C26H22V4O10Zn2 (space group R3, rhombohedral)
functional: ML-r2SCAN+rVV10
mean electron mass: 15 electron masses

In0.3125Ga0.6875As0.75Sb0.25/InAs0.875P0.125 on InP(001)
functional: ML-HSE06 + SOC
remark: this method failed a lab check
electron barrier from the first layer into the second: -0.2 eV

bromine in copper at 700 K
functional: ML-r2SCAN meta-GGA
free energy of segregation to grain boundaries: -1.1 eV

Nb-Ru compound NbRu2 (space group P6422, hexagonal), (10-12) facet
functional: ML-r2SCAN meta-GGA
surface energy: 2.7 J/m²

ZnGeF6 (space group R-3, rhombohedral), (01-12) facet, from the bulk band edges
functional: ML-r2SCAN meta-GGA
ionization potential: 10.9 eV

thulium copper aluminum oxide (TmCu4Al7O16) (space group P2/m, monoclinic)
functional: ML-r2SCAN+U
mean electron mass: 8 electron masses

C18H15F3O2S2 (space group P-1, triclinic), single H ↔ C site swap, charge: 0
functional: ML-r2SCAN meta-GGA
energy to exchange two nearby atoms: 0.7 eV

KInCl3 (space group P-3), (0001) surface
functional: ML-r2SCAN+rVV10
ionization potential: 6.4 eV

calcium germanide (Ca2Ge) (space group Pnma, orthorhombic)
functional: ML-GW (G0W0@HSE06)
estimated band gap: 1.0 eV

Co(0001) on Sr2TiO4(001) (K2NiF4 structure)
functional: ML-r2SCAN+rVV10
remark: this method failed a lab check
work of separation: 1.1 J/m²

KTa0.25Nb0.75O3/PbHfO3 on Ba0.5Pb0.5TiO3(001)
functional: an ML model of a dielectric-dependent hybrid + SOC
remark: this method failed a lab check
hole barrier from the first layer into the second: -0.8 eV

crystalline AuMo on amorphous HfSiO4
functional: ML-r2SCAN meta-GGA
remark: a learned potential made the glass; this method failed a lab check
effective work function: 4.6 eV